| Crystal | Space group | Theory | Imaginary dielectric function ε_2 (interband only) at 1.5 eV |
|---|---|---|---|
| Zr4OP2N | P-3m1 | ML-r²SCAN | 26 |
| Zn4Ga3 | P1 | ML-r²SCAN | 46 |